Neural-network predictions

Within ML-HSE06 hybrid DFT, the (010) face of Y$_2$CoS$_4$ [Cmc2$_1$, no. 36] (from the bulk band edges) is found to have an ionisation energy of 6.7 eV.
TiRe$_2$O$_3$ [P2$_1$, no. 4] was studied in ML-r²SCAN+rVV10, where its ΔE$_f$ equals -1.9 eV per atom.
amorphous Hf58Si22Ta10Ti10 oxide was studied in ML-r²SCAN with HSE06's shift (remark: a learned potential made the glass; this method failed a lab check), where its estimated Tauc gap energy E$_T$ equals 4.5 eV.
a R$\bar{3}$c PrAlO$_3$(10$\bar{1}$1)/I4$_1$22 CdAs$_2$(110) stack was studied in ML-r²SCAN+rVV10 (remark: this method failed a lab check), where its work per unit area to separate the interface into two free surfaces equals 0.9 J/m².
Within ML-r²SCAN+rVV10, InNb3S8 [P-6m2] is found to have an estimated E$_g$ of 0.0 eV.
Within ML-HSEsol, FeGaAs$_2$ [P$\bar{4}$m2, no. 115] is found to have an estimated E$_g$ of 0.9 eV.
The (310) surface of Pd3Ge2 [Cmcm] was studied in ML-r2SCAN meta-GGA, where its S adsorption energy (r2SCAN) equals -0.8 eV.
the R$\bar{3}$m PtTe(0001)/Cmc2$_1$ Sr$_2$Nb$_2$O$_7$(010) contact was studied in ML-r²SCAN+rVV10 with HSE06 band edges (remark: this method failed a lab check), where its E$_c$ − E$_F$ at the interface equals 1.3 eV.